Values estimated by a neural network

We ran ML-r2SCAN meta-GGA on La3 Pr1 [Pm-3m, no. 221] and found that its modulus of rigidity (G) is 14 GPa.